{"compound": "InPd2Y", "space_group": "P6_3/mmc", "system": "(0001)-oriented surface", "method": "ML-r2SCAN", "surface formation energy [J/m^2]": 1.3}
{"compound": "VScYN3", "space_group": "P3m1", "system": "(10-11)-oriented surface", "method": "ML-r2SCAN", "surface formation energy [J/m^2]": 1.5}
{"compound": "MgLi3Ge5", "space_group": "Amm2", "system": "(013)-oriented surface", "method": "ML-r2SCAN", "surface formation energy [J/m^2]": 0.6}
{"compound": "Ge7H3NaN2Se6", "space_group": "P2_1/c", "system": "(010)-oriented surface", "method": "ML-r2SCAN+rVV10", "surface formation energy [J/m^2]": 0.3}
{"compound": "Ir2Zr", "space_group": "P6_3/mmc", "system": "(10-12)-oriented surface", "method": "ML-r2SCAN", "surface formation energy [J/m^2]": 2.3}
{"compound": "Ga2BeTe4", "space_group": "I-4", "system": "(100)-oriented surface", "method": "ML-r2SCAN", "surface formation energy [J/m^2]": 0.4}
{"compound": "Rb3Se2H", "space_group": "P2_1/c", "system": "(100)-oriented surface", "method": "ML-r2SCAN+rVV10", "surface formation energy [J/m^2]": 0.2}
{"compound": "Sr4CdSi2N6", "space_group": "Fddd", "system": "(011) surface", "method": "ML-r2SCAN+rVV10", "surface formation energy [J/m^2]": 1.2}